ML estimates for materials that may not exist (not simulated directly)

- amorphous Hf0.8Nb0.2O1.8N0.2 on GaN: ML-r²SCAN with hybrid band edges (remark: a learned potential made the glass; this method failed a lab check) electron tunneling barrier 1.06 eV
- interface between amorphous LaGaO3 and 4H-SiC: ML-r²SCAN with hybrid band edges (remark: a learned potential made the glass; this method failed a lab check) electron tunneling barrier -0.01 eV
- interface between amorphous Hf0.8Mg0.2O1.8 and 4H-SiC: ML-r²SCAN with hybrid band edges (remark: a learned potential made the glass; this method failed a lab check) electron tunneling barrier 0.90 eV
- interface between amorphous Al0.8Y0.2O1.29N0.14 and 1L-WSe2: ML-r²SCAN with hybrid band edges (remark: a learned potential made the glass; this method failed a lab check) electron tunneling barrier 1.70 eV
- interface between amorphous Ti0.5Zr0.5O1.45N0.36 and Si: ML-r²SCAN with hybrid band edges (remark: a learned potential made the glass; this method failed a lab check) electron tunneling barrier 0.15 eV
- interface between amorphous GaO1.29N0.14 and Ge: ML-r²SCAN with hybrid band edges (remark: a learned potential made the glass; this method failed a lab check) electron tunneling barrier 0.25 eV
- amorphous Be0.6Pb0.4O1.2N0.13 on InAlAs2: ML-r²SCAN with hybrid band edges (remark: a learned potential made the glass; this method failed a lab check) electron tunneling barrier 0.90 eV
- interface between amorphous Tm2Ca2O5 and GaN: ML-r²SCAN with hybrid band edges (remark: a learned potential made the glass; this method failed a lab check; 4f levels left out) electron tunneling barrier 1.30 eV